# Machine-learning estimates for known or invented materials (not first-principles results)

CdZn3Se4 in P-43m, Se on Zn's site
functional: ML-HSE06 hybrid DFT
remark: further charges may be stable
ε(-1/0) − E_v: 1.79 eV

tetragonal Mg2ZrAg5Pd8 in No. 99
functional: ML-r2SCAN meta-GGA
plasma frequency ω_p: 4.40 eV

Ca (111) deposited on AlN (11−20)
functional: ML-r2SCAN+rVV10
remark: this method failed a lab check
W_sep: 1.45 J/m2

amorphous Ta32Te30Se38
functional: ML-r2SCAN+rVV10
remark: a learned potential made the glass
formation energy E_f: -0.53 eV/atom